* Ta-Te-La-O-N glass (cation ratio Ta:Te:La = 42:37:21, N/(N+O) = 0.4): ML-DFT-r2SCAN (remark: a learned potential made the glass) energy of formation -1.89 eV/atom